# Estimates from a network trained on simulations for materials that may not exist (not simulated directly)

compound, symmetry, functional, result
NaSbTe3, C2/m, ML-PBE0, estimated bandgap energy 1.04 eV
1L lead iodide contacted by HfSiS, -, ML-r2SCAN+rVV10, work per unit area to rigidly separate the interface 0.23 J/m²
MgMoRu2, "Fm-3m, No. 225", ML-r2SCAN, plasma energy ħω_p 2.16 eV
Ga8Sn2O15, "C2/c, No. 15", ML-r2SCAN, shear modulus 56 GPa